Fm-3m germanium telluride (111) contacted by Fm-3m terbium arsenide (100)
functional: ML-r²SCAN+rVV10 with HSE06 band edges
remark: this method failed a lab check; 4f levels left out
n-SBH: 0.42 eV

NaScH5As3O12 [#14]
functional: ML-r²SCAN
m_e*: 0.57 mₑ

amorphous Si23.8Ge7Sr6.1B4.1O29.5N29.5
functional: ML-r²SCAN with HSE06's shift
remark: a learned potential made the glass; this method failed a lab check
estimated optical gap E_opt from Tauc extrapolation: 4.50 eV

R-3c NdAlO3(10-14) on R-3c LaAlO3(10-14)
functional: ML-r²SCAN+rVV10 with HSE06 band edges
remark: 4f levels left out
VBM of NdAlO3 relative to LaAlO3: -0.05 eV